# Output of a DFT surrogate for possibly hypothetical materials

- (132)-oriented Ba$_5$TeSe$_4$ surface (Immm): ML-RPBE adsorption energy of N by RPBE 2.2 eV